Surrogate-model predictions

Crystal, Case, Method, Remark, (0/-2) thermodynamic transition level below the conduction band edge [eV]
baddeleyite-type hafnia, nearest-neighbor As_Hf–K_i pair, ML-HSE, shallow levels aren't counted, 1.24